Output of a DFT surrogate for possibly hypothetical materials:

crystal; symmetry; system; theory; remark; result
amorphous As19Sb5Se66Te10; -; -; an ML model of a learned potential; -; ρ_mass 4.54 g cm⁻³
La4HgSe7; C2/m; (20-3) surface; an ML model of the study of adsorption in HSE06 (starting from r2SCAN+rVV10's structures); -; ΔE_ads(CO) at the HSE06 level -0.32 eV
Ti2CoGaC; No. 123; -; ML-r2SCAN; -; predicted band gap Eg 0.00 eV
amorphous Si-Ti-O-N (cation ratio Si:Ti = 83:17, N/(N+O) = 0.29); -; -; ML-r2SCAN; a learned potential made the glass; predicted band gap including tail states 2.01 eV